Estimates from a network trained on simulations for materials that may not exist

the β-Al₁.₅In₀.₂₅Ga₀.₂₅O₃/β-AlGaO₃ interface on a (−201) β-Ga₂O₃ substrate was studied in an ML model of a dielectric-dependent hybrid with spin–orbit coupling (remark: this method failed a lab check), where its hole barrier from β-Al₁.₅In₀.₂₅Ga₀.₂₅O₃ into β-AlGaO₃ equals 0.01 eV.
LaInO3/SrTiO3 on Ba0.5Ca0.5ZrO3(001) was studied in an ML model of a dielectric-dependent hybrid with spin–orbit coupling (remark: this method failed a lab check), where its hole barrier from LaInO₃ into SrTiO₃ equals -0.32 eV.
LaScO3/Sr0.5Pb0.5SnO3 on SrSnO3(001) was studied in an ML model of a dielectric-dependent hybrid with spin–orbit coupling (remark: this method failed a lab check), where its hole barrier from LaScO₃ into Sr₀.₅Pb₀.₅SnO₃ equals -0.46 eV.
Within an ML model of a dielectric-dependent hybrid with spin–orbit coupling, the β-Al₀.₇₅In₀.₅Ga₀.₇₅O₃/β-AlInₓGa₁₋ₓO₃ (x = 0.5) interface on a (001) β-Al₀.₅Ga₁.₅O₃ substrate (remark: this method failed a lab check) is found to have a hole barrier from β-Al₀.₇₅In₀.₅Ga₀.₇₅O₃ into β-AlIn₀.₅Ga₀.₅O₃ of 0.07 eV.
Within an ML model of a dielectric-dependent hybrid with spin–orbit coupling, the LaGaₓY₁₋ₓO₃ (x = 0.25)/CaZrₓHf₁₋ₓO₃ (x = 0.75) interface on a (001) PbSnO₃ substrate (remark: this method failed a lab check) is found to have a hole barrier from LaGa₀.₂₅Y₀.₇₅O₃ into CaZr₀.₇₅Hf₀.₂₅O₃ of 0.44 eV.
Within an ML model of a dielectric-dependent hybrid with spin–orbit coupling, NaTaO3/FeAlO3 on NdGaO3(001) (remark: this method failed a lab check) is found to have a hole barrier from NaTaO₃ into FeAlO₃ of -0.18 eV.
the K₀.₅Ag₀.₅Ta₀.₇₅Nb₀.₂₅O₃/AgNbO₃ interface on a (001) SrHfO₃ substrate was studied in an ML model of a dielectric-dependent hybrid with spin–orbit coupling (remark: this method failed a lab check), where its hole barrier from K₀.₅Ag₀.₅Ta₀.₇₅Nb₀.₂₅O₃ into AgNbO₃ equals -0.45 eV.
Within an ML model of a dielectric-dependent hybrid with spin–orbit coupling, β-Al0.75In0.25GaO3/β-Al0.5In0.5GaO3 on β-Ga2O3(010) (remark: this method failed a lab check) is found to have a hole barrier from β-Al₀.₇₅In₀.₂₅GaO₃ into β-Al₀.₅In₀.₅GaO₃ of -0.20 eV.
the PbTiO₃/LaGaO₃ interface on a (001) K₀.₅Na₀.₅Ta₀.₂₅Nb₀.₇₅O₃ substrate was studied in an ML model of a dielectric-dependent hybrid with spin–orbit coupling (remark: this method failed a lab check), where its hole barrier from PbTiO₃ into LaGaO₃ equals 1.21 eV.
Within an ML model of a dielectric-dependent hybrid with spin–orbit coupling, the SrHfₓSn₁₋ₓO₃ (x = 0.75)/LaAlₓGa₁₋ₓO₃ (x = 0.5) interface on a (001) NdScO₃ substrate (remark: this method failed a lab check) is found to have a hole barrier from SrHf₀.₇₅Sn₀.₂₅O₃ into LaAl₀.₅Ga₀.₅O₃ of -0.66 eV.
Within an ML model of a dielectric-dependent hybrid with spin–orbit coupling, the β-AlₓIn₁₋ₓGaO₃ (x = 0.75)/β-In₂O₃ interface on a (001) β-AlGaO₃ substrate (remark: this method failed a lab check) is found to have a hole barrier from β-Al₀.₇₅In₀.₂₅GaO₃ into β-In₂O₃ of -0.46 eV.
Within an ML model of a dielectric-dependent hybrid with spin–orbit coupling, the KₓNa₁₋ₓSbO₃ (x = 0.5)/SrTiₓGe₁₋ₓO₃ (x = 0.75) interface on a (001) KNbO₃ substrate (remark: this method failed a lab check) is found to have a hole barrier from K₀.₅Na₀.₅SbO₃ into SrTi₀.₇₅Ge₀.₂₅O₃ of -0.71 eV.
the β-In₂O₃/β-(AlₓGa₁₋ₓ)₂O₃ (x = 0.125) interface on a (010) β-Al₀.₅In₀.₅GaO₃ substrate was studied in an ML model of a dielectric-dependent hybrid with spin–orbit coupling (remark: this method failed a lab check), where its hole barrier from β-In₂O₃ into β-Al₀.₂₅Ga₁.₇₅O₃ equals 0.14 eV.
the KₓAg₁₋ₓTaO₃ (x = 0.5)/CaHfO₃ interface on a (001) Sr₀.₅Pb₀.₅Hf₀.₂₅Ti₀.₇₅O₃ substrate was studied in an ML model of a dielectric-dependent hybrid with spin–orbit coupling (remark: this method failed a lab check), where its hole barrier from K₀.₅Ag₀.₅TaO₃ into CaHfO₃ equals 0.55 eV.
the β-(InₓGa₁₋ₓ)₂O₃ (x = 0.125)/β-(AlₓGa₁₋ₓ)₂O₃ (x = 0.625) interface on a (001) β-Ga₂O₃ substrate was studied in an ML model of a dielectric-dependent hybrid with spin–orbit coupling (remark: this method failed a lab check), where its hole barrier from β-In₀.₂₅Ga₁.₇₅O₃ into β-Al₁.₂₅Ga₀.₇₅O₃ equals 0.19 eV.
Within an ML model of a dielectric-dependent hybrid with spin–orbit coupling, the YGaₓSc₁₋ₓO₃ (x = 0.75)/LaAlₓGa₁₋ₓO₃ (x = 0.75) interface on a (001) YGa₀.₇₅Sc₀.₂₅O₃ substrate (remark: this method failed a lab check) is found to have a hole barrier from YGa₀.₇₅Sc₀.₂₅O₃ into LaAl₀.₇₅Ga₀.₂₅O₃ of -0.16 eV.
Within an ML model of a dielectric-dependent hybrid with spin–orbit coupling, the Y₀.₅Bi₀.₅Al₀.₂₅In₀.₇₅O₃/AgTaO₃ interface on a (001) LaGaO₃ substrate (remark: this method failed a lab check) is found to have a hole barrier from Y₀.₅Bi₀.₅Al₀.₂₅In₀.₇₅O₃ into AgTaO₃ of 0.35 eV.
Within an ML model of a dielectric-dependent hybrid with spin–orbit coupling, the La₀.₅Y₀.₅Al₀.₅In₀.₅O₃/SrZrₓGe₁₋ₓO₃ (x = 0.5) interface on a (001) SrTiO₃ substrate (remark: this method failed a lab check) is found to have a hole barrier from La₀.₅Y₀.₅Al₀.₅In₀.₅O₃ into SrZr₀.₅Ge₀.₅O₃ of 0.29 eV.
Within an ML model of a dielectric-dependent hybrid with spin–orbit coupling, the β-Al₀.₂₅In₀.₅Ga₁.₂₅O₃/β-AlₓIn₁₋ₓGaO₃ (x = 0.75) interface on a (−201) β-Al₀.₅In₀.₂₅Ga₁.₂₅O₃ substrate (remark: this method failed a lab check) is found to have a hole barrier from β-Al₀.₂₅In₀.₅Ga₁.₂₅O₃ into β-Al₀.₇₅In₀.₂₅GaO₃ of 0.31 eV.
the β-Al₀.₂₅In₀.₂₅Ga₁.₅O₃/β-(AlₓIn₁₋ₓ)₂O₃ (x = 0.75) interface on a (−201) β-In₀.₂₅Ga₁.₇₅O₃ substrate was studied in an ML model of a dielectric-dependent hybrid with spin–orbit coupling (remark: this method failed a lab check), where its hole barrier from β-Al₀.₂₅In₀.₂₅Ga₁.₅O₃ into β-Al₁.₅In₀.₅O₃ equals 0.22 eV.
Within an ML model of a dielectric-dependent hybrid with spin–orbit coupling, AgTa0.75Nb0.25O3/Ba0.5Sr0.5TiO3 on KTaO3(001) (remark: this method failed a lab check) is found to have a hole barrier from AgTa₀.₇₅Nb₀.₂₅O₃ into Ba₀.₅Sr₀.₅TiO₃ of 0.30 eV.
Within an ML model of a dielectric-dependent hybrid with spin–orbit coupling, the PbTiO₃/AgNbO₃ interface on a (001) Ca₀.₅Pb₀.₅Zr₀.₅Ge₀.₅O₃ substrate (remark: this method failed a lab check) is found to have a hole barrier from PbTiO₃ into AgNbO₃ of 0.29 eV.
the BaHfₓGe₁₋ₓO₃ (x = 0.5)/Ca₀.₅Pb₀.₅Sn₀.₅Ti₀.₅O₃ interface on a (001) Ba₀.₅Pb₀.₅SnO₃ substrate was studied in an ML model of a dielectric-dependent hybrid with spin–orbit coupling (remark: this method failed a lab check), where its hole barrier from BaHf₀.₅Ge₀.₅O₃ into Ca₀.₅Pb₀.₅Sn₀.₅Ti₀.₅O₃ equals -1.13 eV.
the KₓAg₁₋ₓNbO₃ (x = 0.5)/SrZrₓHf₁₋ₓO₃ (x = 0.25) interface on a (001) Ba₀.₅Ca₀.₅TiO₃ substrate was studied in an ML model of a dielectric-dependent hybrid with spin–orbit coupling (remark: this method failed a lab check), where its hole barrier from K₀.₅Ag₀.₅NbO₃ into SrZr₀.₂₅Hf₀.₇₅O₃ equals 0.81 eV.